| Compound | Symmetry | Method | Result |
|---|---|---|---|
| Hf1 Ni9 Ti2 | No. 166 | ML-DFT-r2SCAN | volume-normalised absorption cross-section of a small spherical particle in water over 700–1350 nm 1.97 μm²/μm³ |
| Ni5 Sb4 | No. 187 | ML-DFT-r2SCAN | N(E_F) 0.524 per eV per atom |
| CaMn2Al9 | P3m1 | ML-DFT-r2SCAN | ρ_0λ product 32.8 ×10⁻¹⁶ Ω m² |
| HfZr2Sc6As9 | Fmmm | ML-DFT-r2SCAN | mean acoustic wave velocity 3.74 km s⁻¹ |